Estimated by a model fitted to DFT

| Compound | Theory | Remark | Work of separation [J/m^2] |
|---|---|---|---|
| Co(0001)/Ti-terminated 312 MAX-type Ti3AlC2(0001) interface | estimated r2SCAN+rVV10 | this method has passed no lab check, and failed one on pairs that react | 4.84 |
| cubic LiCl(100)/tetragonal InGaP2(001) [zincblende (100)] | estimated r2SCAN+rVV10 | - | 0.26 |
| tetragonal Co2B(110)/cubic TiC(100) | estimated r2SCAN+rVV10 | - | 3.56 |
| monoclinic PbTi3O7(100)/cubic BaF2(111) | estimated r2SCAN+rVV10 | - | 0.54 |
| cubic VN(100)/trigonal BaZnO2(01-12) | estimated r2SCAN+rVV10 | this method failed a lab check: work of separation | 1.36 |
| tetragonal AgAlS2(101)/cubic ZnSe(100) | estimated r2SCAN+rVV10 | - | 0.79 |
| tetragonal Nb3Si(100)/orthorhombic Hf3AlN(021) | estimated r2SCAN+rVV10 | - | 3.98 |
| D022 NbGa3(001)/hexagonal Ta3AlC2(0001) | estimated r2SCAN+rVV10 | - | 4.6 |
| rhombohedral RbIO3(11-20)/cubic RbHgF3(100) | estimated r2SCAN+rVV10 | - | 0.59 |
| D022 NbGa3(112)/rhombohedral CaCN2(01-12) | estimated r2SCAN+rVV10 | this method failed a lab check: work of separation | 0.85 |
| SiC(110) [F-43m]/trigonal CaI2(0001) | estimated r2SCAN+rVV10 | - | 0.24 |
| hexagonal Re(10-10)/cubic FeCo(110) | estimated r2SCAN+rVV10 | - | 4.51 |
| tetragonal Zr2Ni(101)/tetragonal ZnGeP2(110) | estimated r2SCAN+rVV10 | this method failed a lab check: work of separation | 3.33 |
| kagome CoSn(0001)/tetragonal SrGa4(112) | estimated r2SCAN+rVV10 | - | 2.38 |
| Rh(001)/rock salt-type CaO(001) interface | estimated r2SCAN+rVV10 | this method failed a lab check: a work of adhesion's change between two substrates | 1.22 |
| tetragonal Sn(110)/hexagonal Zn(0001) | estimated r2SCAN+rVV10 | - | 1.01 |